Please note that all values here are machine-learned estimates of the indicated method's results, not actual calculations or measurements. Some random noise has been added.

With estimated r2SCAN+rVV10, the work of separation (relaxed, with the impurity staying on whichever surface gives the lower energy) for cadmium(0001) in contact with lithium tantalate (11-20) across an interface containing carbon at 3.7 atoms per nm² (remark: this method failed a lab check: a work of adhesion's change between two substrates) is 0.41 J/m2.
Estimated r2SCAN+rVV10 interfacial work of separation for an interface holding silicon at 0.43 monolayer coverage between titanium aluminide (101) and calcium fluoride (111) (remark: this method failed a lab check: a work of adhesion's change between two substrates): 0.43 J/m2.
Note on the gold(001)/Ru-terminated ruthenium monosilicide (111) interface with a sheet density of 2.6e14 oxygen atoms per cm² (remark: this method has passed no lab check, and failed one on pairs that react): relaxed separation work with estimated r2SCAN+rVV10 is 2.1 J/m2.
Evaluating the work of separation (relaxed, with the impurity staying on whichever surface gives the lower energy) for palladium(111) on polar orthorhombic hafnia-structured hafnium oxide (210) with 4.4 atoms/nm² of boron between them (remark: not checked against measurements) with estimated r²SCAN gives 1.6 J/m2.
